Machine-learning estimates, not calculations

Within ML-predicted r2SCAN+rVV10, I4/mcm Co2B(211) on P-1 HfZrO4(110) [baddeleyite (110)] (remark: this method failed a lab check: work of separation) is found to have a work of separation of 1.46 J/m².
Within ML-predicted r2SCAN+rVV10, a TaC(100) [Fm-3m]/RhTe(10-10) [P6₃/mmc] junction is found to have a work of separation of 1.03 J/m².
Os(0001) on La2O3(0001) (A-type sesquioxide structure) was studied in ML-predicted r2SCAN+rVV10 (remark: this method failed a lab check: a work of adhesion's change between two substrates), where its work of separation equals 1.19 J/m².
Within ML-predicted r2SCAN+rVV10, a NbAs(101) [I4₁md]/FeAs₂(001) [Pnnm] junction (remark: this method failed a lab check: work of separation) is found to have a work of separation of 2.67 J/m².
a LaBi(100) [Fm-3m]/InSb(100) [F-43m] junction was studied in ML-predicted r2SCAN+rVV10 (remark: this method failed a lab check: work of separation), where its work of separation equals 0.99 J/m².
Within ML-predicted r2SCAN+rVV10, a Ta(110) [Im-3m]/Sr₂Sn(001) [Pnma] junction (remark: this method failed a lab check: work of separation) is found to have a work of separation of 1.75 J/m².
Fm-3m TaC(100) on F-43m AlAs(110) was studied in ML-predicted r2SCAN+rVV10 (remark: this method failed a lab check: work of separation), where its work of separation equals 0.9 J/m².
an YGe₃(001) [Cmcm]/RbTmS₂(0001) [R-3m] junction was studied in ML-predicted r2SCAN+rVV10 (remark: this method failed a lab check: work of separation), where its work of separation equals 0.29 J/m².
a Ni(100) [Fm-3m]/BaAgP(10-10) [P6₃/mmc] junction was studied in ML-predicted r2SCAN+rVV10 (remark: this method failed a lab check: work of separation), where its work of separation equals 2.17 J/m².
a SrIn₂P₂(0001) [P6₃/mmc]/Cs₂P₃(111) [Fmmm] junction was studied in ML-predicted r2SCAN+rVV10, where its work of separation equals 0.58 J/m².
Within ML-predicted r2SCAN+rVV10, Sr(001) on VSi2(0001) (C40 structure) (remark: this method has passed no lab check, and failed one on pairs that react) is found to have a work of separation of 1.4 J/m².
Within ML-predicted r2SCAN+rVV10, a V₂B₃(111) [Cmcm]/WC(10-10) [P-6m2] junction is found to have a work of separation of 4.02 J/m².
Within ML-predicted r2SCAN+rVV10, P63/mmc Nb2GaC(0001) on Fd-3m TiW(100) [bcc (100)] is found to have a work of separation of 4.24 J/m².
Within ML-predicted r2SCAN+rVV10, a LiPd(10-10) [P-6m2]/VB(111) [Cmcm] junction is found to have a work of separation of 3.42 J/m².
Within ML-predicted r2SCAN+rVV10, Im-3m V(100) on P-6m2 MoP(10-11) is found to have a work of separation of 4.51 J/m².
Within ML-predicted r2SCAN+rVV10, a Cu₃Au(100) [Pm-3m]/ZrB₁₂(100) [Fm-3m] junction is found to have a work of separation of 3.72 J/m².